Read every value below as a machine-learned estimate of what the stated method would give, not as a calculation or measurement. Some random noise has been added.

The short answer is that the ML-estimated r2SCAN+rVV10 relaxed adhesion energy (work per area to split the interface, minimized over which surface keeps the impurity) for Co-ended CoSi(111) (FeSi structure) covered first with S at 1/4 monolayer coverage and then with Cu3Au(111) (remark: this method has passed no lab check, and failed one on pairs that react) is 1.5 J/m².
For the work of separation (relaxed, with the impurity staying on whichever surface gives the lower energy) of the Ba(110)/MgSiN2(100) (β-NaFeO2 structure) junction incorporating an amount of N equivalent to 1.50 ML (remark: this method failed its lab check), ML-estimated r2SCAN+rVV10 yields 1.07 J/m².
We report the ML-estimated r2SCAN relaxed adhesion energy (work per area to split the interface, minimized over which surface keeps the impurity) for Ru(0001) bonded to B-ended aluminium diboride-type NbB2(0001) with 5.2e14 atoms/cm² of F in between (remark: not checked against measurements) as 0.7 J/m².
Applied to the Bi(0001)/MnP-type NiSi(011) boundary decorated with 10.6 atoms of C per square nanometre (remark: not checked against measurements), ML-estimated r2SCAN gives the relaxed work of adhesion as about 0.21 J/m2.
